Surrogate-model predictions

{"formula": "theta-Al2O3", "case": "Sc substituting for Al in the first coordination shell of Lu at a site normally held by Al", "xc": "ML-HSE06", "fixed-charge binding energy (q = +1) [eV]": 0.11}